Estimates, from a fitted model

Columns: ML-estimated fundamental band gap [eV]; ML-estimated bulk modulus B [GPa]
CsSnBr1.59Cl1.41 = 2.21, 19
Gd4SiTe4O4 = 1.24, 62
SnGa8Cd3BaS18 = 3.10, 43
SmCl0.5I0.5O = 4.60, 42
SrDy3Cl11 = 6.02, 35
NaSc0.83Y0.17N3 = 2.16, 76
Pb2CsBr4Cl = 3.82, 14
AgBi0.98Sb0.02S2 = 0.93, 53